Q: What does ML-HSE06 give for Ag vacancy in K3AgHgSb2 (space group Pc) (remark: further charges may be stable)?
A: The trap level Et − Ev (0/-) is 0.57 eV.

Task: estimate the ML-HSE06 result for phosphorus on the oxygen site in La₃YO₆ (space group Ia3̄, #206) (remark: further charges may be stable).
Answer: trap level Et − Ev (0/-) 2.95 eV

Task: estimate the ML-r2SCAN with HSE06 band edges result for N on O's site in Li3SbO3 (space group I-43m) (remark: further charges may be stable).
Answer: trap level Et − Ev (0/-) 1.85 eV

Task: estimate the ML-HSE06 result for tin on the aluminum site in Cd₂Al₂Sn₂O₉ (space group Pbcn, #60) (remark: further charges may be stable).
Answer: trap level Et − Ev (0/-) 3.66 eV

Task: estimate the ML-r2SCAN with HSE06 band edges result for Au on Ca's site in CaZnP (space group C2/m) (remark: further charges may be stable).
Answer: trap level Et − Ev (0/-) 0.11 eV

Q: What does ML-DD-RSH-CAM give for a vacant hydrogen site in C₁₈H₁₂MnN₂O₄ (space group P1̄, #2) (remark: further charges may be stable)?
A: The trap level Et − Ev (0/-) is 3.39 eV.

Task: estimate the ML-DD-RSH-CAM result for nitrogen on the phosphorus site in Be₂Ge₂AsP₃ (space group C2, #5) (remark: further charges may be stable).
Answer: trap level Et − Ev (0/-) 1.51 eV

Q: What does ML-r2SCAN with HSE06 band edges give for aluminum on the hafnium site in LaHfO₂(AsO₄) (space group Pc, #7) (remark: further charges may be stable)?
A: The trap level Et − Ev (0/-) is 1.55 eV.

Q: What does ML-r2SCAN with HSE06 band edges give for lithium on the strontium site in SrLa₂ZnO₅ (space group I4/mcm, #140) (remark: further charges may be stable)?
A: The trap level Et − Ev (0/-) is 0.66 eV.

Q: What does ML-r2SCAN with HSE06 band edges give for a vacant silicon site in In₂SiO₅ (space group C2/c, #15) (remark: further charges may be stable)?
A: The trap level Et − Ev (0/-) is 2.41 eV.

Q: What does ML-r2SCAN with HSE06 band edges give for lithium on the magnesium site in Mg₂ZnS₃ (space group Cc, #9) (remark: further charges may be stable)?
A: The trap level Et − Ev (0/-) is 1.03 eV.

Q: What does ML-HSE06 give for O on Te's site in BaTe2 (space group I4/mcm) (remark: further charges may be stable)?
A: The trap level Et − Ev (0/-) is 0.55 eV.

Task: estimate the ML-r2SCAN with HSE06 band edges result for carbon on the nitrogen site in CaBeInSbN₄ (space group P2₁, #4) (remark: further charges may be stable).
Answer: trap level Et − Ev (0/-) 1.30 eV

Task: estimate the ML-r2SCAN+rVV10 with HSE06 band edges result for the nitrogen self-interstitial in Ca₃SbN (space group P6₃/mmc, #194) (remark: further charges may be stable).
Answer: trap level Et − Ev (0/-) 0.65 eV

Q: What does ML-DD-RSH-CAM give for magnesium on the gallium site in GaAl₃N₄ (space group Pmn2₁, #31) (remark: further charges may be stable)?
A: The trap level Et − Ev (0/-) is 1.23 eV.

Task: estimate the ML-r2SCAN with HSE06 band edges result for gadolinium on the silver site in BaAgB₅O₉ (space group P2₁/c, #14) (remark: further charges may be stable; 4f levels left out).
Answer: trap level Et − Ev (0/-) 4.51 eV

Task: estimate the ML-HSE06 result for interstitial H in BaMo4O8(PO4)2 (space group I-42m) (remark: further charges may be stable).
Answer: trap level Et − Ev (0/-) 2.83 eV

Task: estimate the ML-r2SCAN with HSE06 band edges result for lithium on the calcium site in calcium indate (space group Fd3̄m, #227) (remark: further charges may be stable).
Answer: trap level Et − Ev (0/-) 1.13 eV

Q: What does ML-r2SCAN with HSE06 band edges give for carbon on the oxygen site in α-pentalithium aluminate (remark: further charges may be stable)?
A: The trap level Et − Ev (0/-) is 4.42 eV.

Task: estimate the ML-DD-RSH-CAM result for nickel on the zinc site in BaHo₂ZnO₅ (space group Pnma, #62) (remark: further charges may be stable; 4f levels left out).
Answer: trap level Et − Ev (0/-) 4.86 eV

Q: What does ML-DD-RSH-CAM give for Cd on Zn's site in MgZnSe2 (space group Pmn21) (remark: further charges may be stable)?
A: The trap level Et − Ev (0/-) is 3.70 eV.

Task: estimate the ML-r2SCAN with HSE06 band edges result for sodium on the barium site in dibarium trisilicate (space group P2₁/c, #14) (remark: further charges may be stable).
Answer: trap level Et − Ev (0/-) 1.78 eV

Task: estimate the ML-r2SCAN with HSE06 band edges result for bismuth on the fluorine site in Mg₂HgF₆ (space group I4/mmm, #139) (remark: further charges may be stable).
Answer: trap level Et − Ev (0/-) 4.09 eV

Task: estimate the ML-r2SCAN with HSE06 band edges result for nitrogen on the oxygen site in SrAl₂GeO₆ (space group C2/m, #12) (remark: further charges may be stable).
Answer: trap level Et − Ev (0/-) 2.78 eV

Q: What does ML-HSE06 give for nitrogen on the tellurium site in SrLaSbTe (space group R3m, #160) (remark: further charges may be stable)?
A: The trap level Et − Ev (0/-) is 0.01 eV.

Task: estimate the ML-r2SCAN+rVV10 with HSE06 band edges result for lithium on the magnesium site in Mg₂Al₂Se₅ (space group P3̄m1, #164) (remark: further charges may be stable).
Answer: trap level Et − Ev (0/-) 0.58 eV

Q: What does ML-r2SCAN+rVV10 with HSE06 band edges give for aluminum on the magnesium site in AgMg₂AlSe₄ (space group I4̄2m, #121) (remark: further charges may be stable)?
A: The trap level Et − Ev (0/-) is 2.92 eV.

Task: estimate the ML-r2SCAN with HSE06 band edges result for molybdenum on the platinum site in Pt₃ZrO₈ (space group P4̄, #81) (remark: further charges may be stable).
Answer: trap level Et − Ev (0/-) 2.30 eV

Q: What does ML-DD-RSH-CAM give for fluorine on the sulfur site in stannite CuZn₂GaS₄ (remark: further charges may be stable)?
A: The trap level Et − Ev (0/-) is 2.71 eV.

Task: estimate the ML-HSE06 result for a hydrogen interstitial in Zr₃TiO₈ (space group I4̄2m, #121) (remark: further charges may be stable).
Answer: trap level Et − Ev (0/-) 4.39 eV

Task: estimate the ML-r2SCAN with HSE06 band edges result for molybdenum on the arsenic site in Cu₃AsS₄ (space group I4̄2m, #121) (remark: further charges may be stable).
Answer: trap level Et − Ev (0/-) 0.74 eV

Q: What does ML-r2SCAN+rVV10 with HSE06 band edges give for lead on the selenium site in Mn₂PbSeO₂ (space group R3̄, #148) (remark: further charges may be stable)?
A: The trap level Et − Ev (0/-) is 1.05 eV.